Surrogate-model predictions

ML-predicted r2SCAN meta-GGA predicts that diffusion of the Ni_{C}-V_{C} complex in diamond-cubic C [Fd-3m, No. 227] (charge state +1) has a migration barrier of 7.07 eV.
ML-estimated r2SCAN meta-GGA predicts that Fe migration by the interstitial mechanism in Ge [Fd-3m] (diamond-cubic, charge +2) has a migration barrier of 0.44 eV.
ML-estimated HSE06 hybrid DFT predicts that C diffusing interstitially in rutile SnO2 [P4_2/mnm, No. 136] (charge state +2) has a migration barrier of 1.24 eV.
surrogate r2SCAN meta-GGA predicts that Zr migration by the vacancy mechanism in GaP [F-43m] (zinc-blende, on Ga's site, paired with a vacancy of Ga, charge -2) has a migration barrier of 2.16 eV.
ML-estimated HSE06 hybrid DFT predicts that N diffusing interstitially in rock salt MgO [Fm-3m, No. 225] (charge state +3) has a migration barrier of 1.45 eV.
surrogate r2SCAN meta-GGA gives diffusion of the Nb_{B}-V_{B} complex in zinc blende BAs [F-43m, No. 216] (charge state +2) a migration barrier of 3.85 eV.
surrogate r2SCAN meta-GGA predicts that Co diffusing interstitially in ordered crystalline InGaZnO4 [P2/m, No. 10] (charge state 0) has a migration barrier of 0.39 eV.
ML-predicted r2SCAN meta-GGA gives diffusion of the P_{O}-V_{O} complex in bixbyite Y2O3 [Ia-3, No. 206] (charge state -1) a migration barrier of 2.93 eV.
estimated r2SCAN meta-GGA predicts that H diffusing interstitially in zinc blende InP [F-43m, No. 216] (charge state -1) has a migration barrier of 1.12 eV.
ML-r2SCAN meta-GGA gives I migration by the vacancy mechanism in HfSiO4 [I41/amd] (zircon-type, on O's site, paired with a vacancy of O, charge +1) a migration barrier of 4.43 eV.
ML-HSE06 hybrid DFT predicts that Re diffusing interstitially in tetragonal SrTiO3 [I4/mcm, No. 140] (charge state +2) has a migration barrier of 2.07 eV.
ML-r2SCAN meta-GGA predicts that P diffusing interstitially in zinc blende ZnTe [F-43m, No. 216] (charge state -1) has a migration barrier of 0.67 eV.